Compound; Space group; System; Theory; Remark; Result
Fm-3m SrTe(100) on Fm-3m CrN(100); -; -; ML-r2SCAN+rVV10 with HSE06 band edges; -; VBO (SrTe relative to CrN) -0.1 eV
CuPd(110)/VSi-terminated A15-type trivanadium silicide (001) stack; -; -; ML-r2SCAN+rVV10; this method failed a lab check; ideal work of separation 4.1 J/m2
a-Te-Sb-Al (34 at.% Sb and 27 at.% Al, balance Te); -; -; ML-r2SCAN+rVV10; a learned potential made the glass; ρ 5.2 g/cm3
γ-NOTa; -; Hf at the Ta position, in the growth limit that most favours this defect; ML-r2SCAN with HSE06 band edges; further charges may be stable; midgap formation energy 1.3 eV
P63/mmc Ti2GaC(0001)/P2/c indium niobate (010) contact; -; -; ML-r2SCAN+rVV10 with HSE06 band edges; this method failed a lab check; Schottky barrier height for electrons 0.7 eV
amorphous B36Al35Pb29 oxide; -; -; ML-r2SCAN+rVV10; a learned potential made the glass; ρ 4.8 g/cm3
amorphous Si73Sr27 oxynitride with 12% N; -; -; ML-r²SCAN; a learned potential made the glass; ΔE_form -2.8 eV per atom
MgO3Ti; Pm-3m; neutral Mg monovacancy, under magnesium-rich conditions; ML-r²SCAN; -; formation enthalpy 5.9 eV
Cu2Ga2S3Te; C2; Cu monovacancy; ML-HSE; further charges may be stable; transition level ε(−1/0) measured from the VBM 0.0 eV
Ge7O47Sc14Sr7V2; P21/m; -; ML-r2SCAN+rVV10; -; formation enthalpy -3.2 eV per atom
AsLaO4; Cmcm; -; ML-r²SCAN; -; estimated electronic band gap 4.8 eV
W impurity in Ta at T = 600 K; -; -; ML-r²SCAN; -; Gibbs free energy of grain boundary segregation -0.1 eV
monolayer indium monoselenide in contact with nickel ditelluride; -; -; ML-r2SCAN+rVV10 with HSE06 band edges; this method failed a lab check; Schottky barrier height for electrons 0.5 eV
amorphous Cu84Si16 oxynitride with 19% N; -; -; ML-r²SCAN; a learned potential made the glass; static dielectric constant ε_0 12
amorphous magnesium silicon oxide (Mg0.56Si0.44O1.44); -; -; ML-r2SCAN+rVV10; a learned potential made the glass; Young's modulus E 102 GPa
SiO2/HfO2 (amorphous, dipole layer: Sr oxide, cation dose: 10.9×10¹⁴/cm²); -; -; ML-r²SCAN; "a learned potential made the glass; this method failed a lab check; the HfO2 is largely crystalline"; V_th shift -1.15 V